| crystal | space group | method | estimated energy band gap [eV] |
|---|---|---|---|
| S14H18BrF2NO3 | P21 | ML-DFT-HSE06 | 4.07 |
| ordered SrMg0.5Hg1.5S5 | No. 146 | an ML model of an optimally tuned hybrid with spin-orbit coupling | 3.15 |